Estimates for ideal, clean interfaces

When a film of NaInS2(10-11) [R-3m] on TiO2(101) [I4_1/amd] is calculated with ML-estimated r2SCAN+rVV10, the work of separation is 0.42 J/m².
When a film of Ti8C5(0001) [R-3m] on Pt3Te4(0001) [R-3m] is calculated with ML-estimated r2SCAN+rVV10, the work of separation is 2.76 J/m².
When a film of OsSb2(010) [Pnnm] on ScNiBi(110) [F-43m] is calculated with ML-estimated r2SCAN+rVV10, the work of separation is 1.84 J/m².
We ran ML-estimated r2SCAN+rVV10 on Pnma Ni2Ge(001) on P213 RuGe(100) (remark: this method failed a lab check: work of separation) and found that its work of separation is 3.35 J/m².
When Cd(0001) on NaF(001) is calculated with ML-estimated r2SCAN+rVV10 (remark: this method failed a lab check: a work of adhesion's change between two substrates), the work of separation is 0.28 J/m².
When a film of Pd2Ge(10-10) [P-62m] on MoGe2(101) [Pnma] is calculated with ML-estimated r2SCAN+rVV10, the work of separation is 2.92 J/m².
When Pmmn RuB2(100) on Pm-3m RuAl(110) is calculated with ML-estimated r2SCAN+rVV10, the work of separation is 5.12 J/m².
When a film of Ga2O3(100) [C2/m] on GaSb(110) [F-43m] is calculated with ML-estimated r2SCAN+rVV10, the work of separation is 0.27 J/m².
When Al(001) on PtSi(111) is calculated with ML-estimated r2SCAN+rVV10 (remark: this method has passed no lab check, and failed one on pairs that react), the work of separation is 2.57 J/m².
We ran ML-estimated r2SCAN+rVV10 on P63mc CdS(10-10) on F-43m YNiBi(100) and found that its work of separation is 1.2 J/m².
We ran ML-estimated r2SCAN+rVV10 on R-3m PtCoO2(0001) on P4/mmm FeNi(101) and found that its work of separation is 5.76 J/m².
When a film of YB2(10-11) [P6/mmm] on ZnSiN2(010) [Pna2_1] is calculated with ML-estimated r2SCAN+rVV10 (remark: this method failed a lab check: work of separation), the work of separation is 2.22 J/m².
When Cmcm ScGe(010) on R-3m Bi2Se3(0001) is calculated with ML-estimated r2SCAN+rVV10 (remark: this method failed a lab check: work of separation), the work of separation is 0.98 J/m².
We ran ML-estimated r2SCAN+rVV10 on a film of ZrSi2(001) [Cmcm] on Y2C(0001) [R-3m] and found that its work of separation is 2.41 J/m².
We ran ML-estimated r2SCAN+rVV10 on a film of Ge(110) [Fd-3m] on CdF2(110) [Fm-3m] and found that its work of separation is 1.36 J/m².
We ran ML-estimated r2SCAN+rVV10 on a film of IrO2(110) [P4_2/mnm] on ZrCoBi(110) [F-43m] (remark: this method failed a lab check: work of separation) and found that its work of separation is 3.16 J/m².
When a film of CoSi2(111) [Fm-3m] on Dy(0001) [P6_3/mmc] is calculated with ML-estimated r2SCAN+rVV10, the work of separation is 3.93 J/m².
We ran ML-estimated r2SCAN+rVV10 on a film of Zr3Te(110) [I-4] on BaMoO3(110) [Pm-3m] and found that its work of separation is 3.08 J/m².
When a film of V6Si5(110) [Ibam] on NdGa2(0001) [P6/mmm] is calculated with ML-estimated r2SCAN+rVV10, the work of separation is 3.05 J/m².
We ran ML-estimated r2SCAN+rVV10 on a film of RbLuSe2(10-14) [R-3m] on CaGa2As2(10-14) [R-3m] and found that its work of separation is 0.95 J/m².
We ran ML-estimated r2SCAN+rVV10 on a film of MgCu2(111) [Fd-3m] on KLaS2(10-14) [R-3m] (remark: this method failed a lab check: work of separation) and found that its work of separation is 0.98 J/m².
When a film of HoRh(100) [Pm-3m] on Ac2O3(0001) [P-3m1] is calculated with ML-estimated r2SCAN+rVV10 (remark: this method failed a lab check: work of separation), the work of separation is 1.69 J/m².
When Cu3Au(111) on N-terminated Ta2N(−12−11) is calculated with ML-estimated r2SCAN+rVV10 (remark: this method has passed no lab check, and failed one on pairs that react), the work of separation is 2.72 J/m².
When a film of LaMg2(100) [Fd-3m] on WB(112) [I4_1/amd] is calculated with ML-estimated r2SCAN+rVV10, the work of separation is 2.86 J/m².